Machine-learning estimates, not calculations

estimated r2SCAN+rVV10 predicts that a film of cubic HfW2(100) on orthorhombic Sr2Ta2O7(010) (remark: this method failed a lab check: work of separation) has a work of interfacial separation of 1.7 J/m^2.